Calculated results with some random noise added

wurtzite GaN, substitutional C on the N site next to C at a site normally held by N by approximate HSE06 (remark: C_N–C_N(+4) may not be converged; the host may rearrange around C_N–C_N(+4); the host may rearrange around C_N(+3)) -> charge-conserving binding energy for C_N(+1) + C_N(+3) → C_N–C_N(+4) 3.05 eV
HfZrO4 (space group Pc), complex of substitutional magnesium on the hafnium sublattice and strontium at a hafnium site, an ordered alloy by approximate HSE06 (remark: the host may rearrange around Mg_Hf–Sr_Hf(+2); the host may rearrange around Mg_Hf(+1); a lower state of Mg_Hf(+1) may be missing; the host may rearrange around Sr_Hf(+1)) -> binding energy for Mg_Hf(+1) + Sr_Hf(+1) → Mg_Hf–Sr_Hf(+2) 1.07 eV
4H-SiC (space group P63mc), P at a site normally held by Si adjacent to interstitial O by approximate HSE06 -> equilibrium binding energy at the valence band's top -0.66 eV
HfSiO4 (space group I41/amd), interstitial H atom and F substituting for O side by side by approximate HSE06 -> energy lowering upon pairing, F_O(+1) + H_i(-1) → F_O–H_i(0) 1.36 eV
wurtzite AlN, nearest-neighbour pair of substitutional Ga on the Al site and substitutional Ge on the Al site by approximate HSE06 -> neutral complex dissociation energy -0.03 eV
monoclinic HfO2, one Sn atom in place of a host Hf atom in the first coordination shell of N substituting for O by approximate HSE06 (remark: the host may rearrange around N_O–Sn_Hf(+5); the host may rearrange around N_O(+6); N_O(+6) may not be converged) -> equilibrium binding energy at the host's own trapped hole's level -0.01 eV
CuAu-type InGaAs2, Be replacing a Ga atom paired with Zn on the Ga site, an ordered alloy by approximate HSE06 -> binding energy of the pair in charge state -2 -0.51 eV
diamond cubic Si (space group Fd-3m), nearest-neighbour pair of the P_Si substitutional defect and Ge substituting for Si by approximate HSE06 -> binding energy (positive if they attract) (Ge_Si(0) + P_Si(+1) → Ge_Si–P_Si(+1)) -0.34 eV
sinoite (Si2N2O), F_O-F_O complex by approximate HSE06 -> reaction energy gain for F_O(-1) + F_O(-1) → F_O–F_O(-2) -0.72 eV
monoclinic ZrO2 (space group P21/c), single Sc atom replacing Zr adjacent to the V_O defect by approximate HSE06 -> complex binding energy for total charge 0 0.46 eV
diamond-cubic Ge (space group Fd-3m), 1NN complex of Bi occupying one Ge site with a vacancy on the Ge sublattice by approximate HSE06 -> binding energy of the -2 complex 1.89 eV
C (space group Fd-3m), S on C's site next to S on C's site by approximate HSE06 -> fixed-charge binding energy (q = -2) 3 eV
bulk hexagonal BN, C on B's site next to a vacancy of N by approximate HSE06 (remark: C_B–v_N can rearrange into a lower defect) -> stabilization energy of the pair in C_B(0) + v_N(0) → C_B–v_N(0) 2.41 eV
β-Ga2O3 (space group C2/m), Fe_Ga substitution beside substitutional fluorine on the oxygen sublattice by approximate HSE06 -> pair binding energy at total charge +2 -0.45 eV
3C-GaP, complex of the P monovacancy and the Ga vacancy at nearest-neighbour separation by approximate HSE06 (remark: v_Ga can rearrange into a lower defect; v_P can rearrange into a lower defect) -> complex binding energy for total charge -2 2.61 eV
wurtzite ZnO, vacancy of Zn next to interstitial H by approximate HSE06 -> binding energy (Fermi level at mid-gap) 2.53 eV
β-Si3N4, nearest-neighbour pair of substitutional P on the Si site and C on the Si sublattice by approximate HSE06 (remark: C_Si–P_Si(-5) can rearrange into a lower defect; C_Si–P_Si(-5) has rearranged away from the named sites; the host may rearrange around C_Si–P_Si(-5); C_Si–P_Si(-5) may not be converged; some electrons of C_Si–P_Si(-5) may be the host's own; some electrons of P_Si(-3) may be the host's own) -> binding energy (attraction positive) for C_Si(-2) + P_Si(-3) → C_Si–P_Si(-5) 0.45 eV
corundum (Al2O3), nearest-neighbor pair of Zr in place of one Al atom and C in place of one O atom by approximate HSE06 -> binding energy for C_O(0) + Zr_Al(+1) → C_O–Zr_Al(+1) 0.22 eV
alpha-quartz SiO2 (space group P3221), nearest-neighbor pair of a Hf_Si substitution and aluminum replacing a silicon atom by approximate HSE06 -> fixed-charge binding energy for Al_Si(-1) + Hf_Si(0) → Al_Si–Hf_Si(-1) -0.08 eV
InGaZnO4 (space group P2/m), nearest-neighbour configuration of a vacant In site and Li substituting for Zn, an ordered alloy by approximate HSE06 (remark: Li_Zn–v_In(0) can rearrange into a lower defect; the host may rearrange around Li_Zn–v_In(0); Li_Zn–v_In can rearrange into a lower defect; the host may rearrange around v_In(0)) -> binding energy (positive if they attract) (Li_Zn(0) + v_In(0) → Li_Zn–v_In(0)) 0.9 eV
zinc-blende GaAs, missing As atom beside Si at a Ga site by approximate HSE06 (remark: Si_Ga–v_As(-1) can rearrange into a lower defect; Si_Ga–v_As can rearrange into a lower defect; v_As can rearrange into a lower defect) -> binding energy evaluated at the conduction band's bottom 0.42 eV
2H-WSe2 (space group P63/mmc), W vacancy next to N substituting for Se by approximate HSE06 -> binding energy (positive if they attract) (N_Se(-1) + v_W(-2) → N_Se–v_W(-3)) -0.68 eV